| formula | space group | functional | estimated E_g (with SOC) [eV] |
|---|---|---|---|
| MnRuSe2O8 | #12 | ML-r2SCAN | 0.51 |